Estimated by a model fitted to DFT

Within ML-predicted HSE06 hybrid DFT, a pair made of a tungsten vacancy and zirconium on the tungsten site in 2H-WS2 (remark: shallow levels aren't counted) is found to have a (0/-) level relative to the valence band maximum of 0.07 eV. A pair made of niobium on the gallium site and calcium on the gallium site in β-Ga2O3 in C2/m, #12 was studied in ML-HSE06 hybrid DFT, where its E_bind (Ca_Ga′ + Nb_Ga× → (Ca_Ga-Nb_Ga)′, energy released on pairing) equals 0.12 eV. Within estimated HSE06 hybrid DFT, a pair made of potassium at an interstitial site and hafnium on the silicon site in β-Si3N4 is found to have an E_bind (neutral pair from neutral constituents, energy released on pairing) of 1.76 eV. Nitrogen-vacancy-assisted migration of nitrogen-site ruthenium in rock-salt ZrN in Fm-3m, #225 was studied in ML-r2SCAN meta-GGA, where its migration barrier equals 3.91 eV. Within surrogate HSE06 hybrid DFT, a pair made of phosphorus on the aluminum site and fluorine on the oxygen site in alpha-Al2O3 in R-3c, #167 is found to have an E_bind (p-type limit, E_F = E_v, energy released on pairing) of -0.78 eV. Within ML-estimated HSE06 hybrid DFT, a pair made of yttrium on the molybdenum site and niobium on the molybdenum site in 2H-MoS2 is found to have an E_bind (Nb_Mo′ + Y_Mo′′ → (Nb_Mo-Y_Mo)′′′, energy released on pairing) of -0.87 eV. Within ML-predicted HSE06 hybrid DFT, a pair made of carbon on the oxygen site and bromine on the oxygen site in wurtzite ZnO in P6_3mc, #186 is found to have an E_bind (Br_O• + C_O•• → (Br_O-C_O)•••, energy released on pairing) of -0.38 eV. Cl migration by the vacancy mechanism in C in Fd-3m (diamond-cubic, on C's site, paired with a vacancy of C, charge +1) was studied in ML-estimated HSE06 hybrid DFT, where its migration barrier equals 7.09 eV. Within estimated HSE06 hybrid DFT, a pair made of potassium at an interstitial site and oxygen on the arsenic site in cubic GaAs is found to have an E_bind (p-type limit, E_F = E_v, energy released on pairing) of -0.03 eV. Within ML-predicted HSE06 hybrid DFT, a pair made of an indium vacancy and silver on the indium site in monoclinic ZnGaInO4 in P2/m, #10 (compositionally ordered alloy) is found to have an E_bind (Ag_In′′ + V_In× → (Ag_In-V_In)′′, energy released on pairing) of 0.51 eV. Interstitial N next to interstitial Na in diamond cubic Si in Fd-3m was studied in ML-estimated HSE06 hybrid DFT, where its E_bind (neutral pair from neutral constituents, energy released on pairing) equals 1.48 eV. Within ML-estimated HSE06 hybrid DFT, a pair made of fluorine at an interstitial site and silicon on the oxygen site in bixbyite In2O3 (remark: shallow levels aren't counted) is found to have a (+/-) level relative to the valence band maximum of 2.5 eV. Within estimated r2SCAN meta-GGA, interstitial titanium (Ti_i) diffusion in diamond-cubic Ge in Fd-3m, #227 (charge state 0) is found to have a migration barrier of 1.19 eV. A pair made of a boron vacancy and gallium on the boron site in h-BN in P6_3/mmc, #194 was studied in ML-predicted HSE06 hybrid DFT, where its E_bind (n-type limit, E_F = E_c, energy released on pairing) equals 0.94 eV. Within surrogate HSE06 hybrid DFT, Ta on Hf's site next to W on Hf's site in monoclinic HfO2 in P21/c is found to have an E_bind (E_F = E_v + E_g/2, energy released on pairing) of -0.12 eV. Within ML-predicted HSE06 hybrid DFT, a pair made of yttrium on the aluminum site and arsenic on the nitrogen site in wurtzite AlN in P6_3mc, #186 (remark: shallow levels aren't counted) is found to have a (2+/+) level's depth below the conduction band minimum of 4.58 eV.